crystal  symmetry  system  theory  ionisation energy [eV]
Al2SeS2  I41md  (103) surface, from the bulk band edges  ML-r2SCAN+rVV10  6.23